Surrogate-model predictions

ML-predicted r2SCAN+rVV10 run on Pm-3m KTaO3(110) on P-43m Cu3TaSe4(110) finished: ideal work of separation (W_sep) = 0.92 J m⁻²
ML-predicted r2SCAN+rVV10 run on rock-salt TbAs(100) deposited on tetragonal Hf2Ge(211) finished: ideal work of separation (W_sep) = 1.83 J m⁻²
ML-predicted r2SCAN+rVV10 run on cubic GaAs(110) deposited on spinel Mg2GeO4(110) finished: ideal work of separation (W_sep) = 1.75 J m⁻²
ML-predicted r2SCAN+rVV10 run on cubic YPd3(100) deposited on cubic InP(110) (remark: this method failed a lab check: work of separation) finished: ideal work of separation (W_sep) = 2.41 J m⁻²
ML-predicted r2SCAN+rVV10 run on cubic FeRh(100) deposited on TaN(10-11) (P-6m2) finished: ideal work of separation (W_sep) = 4.08 J m⁻²
ML-predicted r2SCAN+rVV10 run on trigonal MgI2(0001) deposited on orthorhombic PdF4(100) finished: ideal work of separation (W_sep) = 0.4 J m⁻²
ML-predicted r2SCAN+rVV10 run on hexagonal Zn(10-10) deposited on WC-type ZrTe(10-11) finished: ideal work of separation (W_sep) = 1.88 J m⁻²
ML-predicted r2SCAN+rVV10 run on fcc Ag(110) deposited on perovskite NdScO3(001) (remark: this method failed a lab check: work of separation) finished: ideal work of separation (W_sep) = 1.11 J m⁻²
ML-predicted r2SCAN+rVV10 run on Pm-3m ScPt3(100) on P63mc MoN(10-10) finished: ideal work of separation (W_sep) = 3.89 J m⁻²
ML-predicted r2SCAN+rVV10 run on rhombohedral NaNO3(10-14) deposited on orthorhombic Sr2Ge(010) finished: ideal work of separation (W_sep) = 0.88 J m⁻²
ML-predicted r2SCAN+rVV10 run on CsCl-type TbZn(110) deposited on tetragonal InGaAs2(100) [zincblende (110)] (remark: this method failed a lab check: work of separation) finished: ideal work of separation (W_sep) = 1.81 J m⁻²
ML-predicted r2SCAN+rVV10 run on cubic SrTl(110) deposited on tetragonal SrTiN2(001) (remark: this method failed a lab check: work of separation) finished: ideal work of separation (W_sep) = 0.7 J m⁻²
ML-predicted r2SCAN+rVV10 run on I4/mmm WSi2(001) on P213 CoSi(110) finished: ideal work of separation (W_sep) = 3.06 J m⁻²
ML-predicted r2SCAN+rVV10 run on C49 ZrSi2(010) deposited on fcc Ag(111) finished: ideal work of separation (W_sep) = 2.38 J m⁻²
ML-predicted r2SCAN+rVV10 run on anti-ThCr2Si2-type Gd2BiO2(101) deposited on hexagonal WC(10-10) finished: ideal work of separation (W_sep) = 1.8 J m⁻²
ML-predicted r2SCAN+rVV10 run on Pm-3m PdCu3(100) on I4/mcm Mo2B(101) finished: ideal work of separation (W_sep) = 3.93 J m⁻²
ML-predicted r2SCAN+rVV10 run on rhombohedral Ni3Se2(10-11) deposited on hexagonal Zr(10-10) finished: ideal work of separation (W_sep) = 3.15 J m⁻²
ML-predicted r2SCAN+rVV10 run on orthorhombic V3B4(112) deposited on D0a TaNi3(010) finished: ideal work of separation (W_sep) = 4.69 J m⁻²
ML-predicted r2SCAN+rVV10 run on orthorhombic YGe(001) deposited on hexagonal V2AlC(10-10) finished: ideal work of separation (W_sep) = 1.59 J m⁻²
ML-predicted r2SCAN+rVV10 run on TaN(10-11) (P-6m2) deposited on hexagonal Co(10-10) finished: ideal work of separation (W_sep) = 5.05 J m⁻²
ML-predicted r2SCAN+rVV10 run on I4/m Zr5Te4(110) on P4/nmm BaHCl(001) (remark: this method failed a lab check: work of separation) finished: ideal work of separation (W_sep) = 0.33 J m⁻²
ML-predicted r2SCAN+rVV10 run on rhombohedral HgIn(10-14) deposited on cubic TiC(100) finished: ideal work of separation (W_sep) = 1.26 J m⁻²
ML-predicted r2SCAN+rVV10 run on hexagonal Co(0001) deposited on cubic Mo3Si(100) finished: ideal work of separation (W_sep) = 4.37 J m⁻²
ML-predicted r2SCAN+rVV10 run on Pm-3m Sc3InN(110) on P-4m2 Ga2AsP(112) [zincblende (110)] (remark: this method failed a lab check: work of separation) finished: ideal work of separation (W_sep) = 1.93 J m⁻²
ML-predicted r2SCAN+rVV10 run on orthorhombic YAlO3(001) deposited on tetragonal TlAlF4(001) finished: ideal work of separation (W_sep) = 0.42 J m⁻²
ML-predicted r2SCAN+rVV10 run on antiperovskite Ti3InN(100) deposited on trigonal SrZn2As2(10-11) (remark: this method failed a lab check: work of separation) finished: ideal work of separation (W_sep) = 1.93 J m⁻²
ML-predicted r2SCAN+rVV10 run on tetragonal ZnSiAs2(101) deposited on zinc-blende BeTe(110) finished: ideal work of separation (W_sep) = 0.55 J m⁻²
ML-predicted r2SCAN+rVV10 run on cubic Cu3Au(100) deposited on cubic CsAu(100) (remark: this method failed a lab check: work of separation) finished: ideal work of separation (W_sep) = 1.5 J m⁻²
ML-predicted r2SCAN+rVV10 run on cubic PtSn2(111) deposited on cubic HfN(100) finished: ideal work of separation (W_sep) = 1.5 J m⁻²
ML-predicted r2SCAN+rVV10 run on orthorhombic LaInO3(100) deposited on cubic Ge(100) finished: ideal work of separation (W_sep) = 1.23 J m⁻²
ML-predicted r2SCAN+rVV10 run on cubic TaN(100) deposited on cubic PbSe(100) (remark: this method failed a lab check: work of separation) finished: ideal work of separation (W_sep) = 1.48 J m⁻²
ML-predicted r2SCAN+rVV10 run on tetragonal Pd4Se(100) deposited on cubic LuRh2(110) finished: ideal work of separation (W_sep) = 3.97 J m⁻²